Values estimated by a neural network for possibly hypothetical materials

KAg(NO2)2 (Fdd2, #43) by ML-DFT-r2SCAN → static dielectric constant 6.2
Sc3ReSi3 (scandium rhenium silicide) (Pnma, #62) by ML-DFT-r2SCAN → plasma energy ħω_p 1.6 eV
Ga17Ge9Te74 glass by ML-DFT-HSE06 (remark: a learned potential made the glass) → predicted E_g excluding tail states 1.3 eV
interface between hafnium(0001) and Sr-terminated strontium zirconate (101) by ML-r2SCAN+rVV10 (remark: this method failed a lab check) → interfacial work of separation 1.5 J m⁻²
Ti4Al3Ir intermetallic (Pmmm, #47) by ML-DFT-r2SCAN → shear modulus of elasticity 67 GPa
Ba8AuP5 (barium gold phosphide) (P222_1, #17), temperature: 300 by ML-r2SCAN+rVV10 → directionally averaged lattice thermal conductivity κ_l at 300 K for a monoisotopic composition (Peierls–Boltzmann equation, r2SCAN) 0.9 W/(m K)
bilayer AlSiTe3 by ML-r2SCAN+rVV10 (remark: this method failed a lab check) → work of adhesion 0.25 J m⁻²
cubic calcium oxide (100)/cubic germanium(100) heterointerface by ML-r2SCAN+rVV10 with HSE06 band edges → valence band offset (CaO relative to Ge) -3.2 eV